GaAs<sub>0.8125</sub>Sb<sub>0.1875</sub>–AlAs heterointerface on a (001) GaAs<sub>0.25</sub>P<sub>0.75</sub> substrate by ML-HSE06 with spin–orbit coupling (remark: this method failed a lab check) → valence band offset of the first layer with respect to the second layer 0.9 eV
In0.9375Al0.0625As0.875Sb0.125/In0.3125Al0.6875As0.5625Sb0.4375 on GaSb(001) by ML-HSE06 with spin–orbit coupling (remark: this method failed a lab check) → valence band offset of the first layer with respect to the second layer 0.0 eV